Learned estimates of DFT results for known or invented materials

ML-HSE06 on a learned potential's paths gives O migration by the vacancy mechanism in K3NaCe2O6 in C2/m (charge: -2, path: the easiest) an E_mig of 0.78 eV. ML-r²SCAN+rVV10 gives Cu3Au(111) on Sr-ended SrVO3(001) (cubic perovskite structure) (remark: this method failed a lab check) a work of separation of 1.07 J/m².